Machine-learning estimates for known or invented materials (not first-principles results)

Calculations on YRh₅ on GaAs(100) with ML-r²SCAN yield an interface energy of -0.74 J/m².